Formula  Space group  Case  Functional  Solution energy E<sub>sol</sub> (elemental solute reference) [eV]
iron  P6<sub>3</sub>/mmc  Mo in dilute solid solution  ML-r²SCAN  0.32